## trigonal discandium carbide (01-11)/matlockite-type barium hydride chloride (001)
ML-r²SCAN+rVV10 results
remark: this method failed a lab check
work of separation: 0.52 J/m²

## trigonal SrMg2N2(0001)/rhombohedral Bi2Te2S(0001)
ML-r²SCAN+rVV10 results
remark: this method failed a lab check
work of separation: 0.45 J/m²

## orthorhombic FeAl3Si2(001)/rhombohedral sodium lutetium sulfide (10-14)
ML-r²SCAN+rVV10 results
remark: this method failed a lab check
work of separation: 1.04 J/m²

## I41/a SrMoO4(112) on Fd-3m Si(110)
ML-r²SCAN+rVV10 results
remark: this method failed a lab check
work of separation: 1.23 J/m²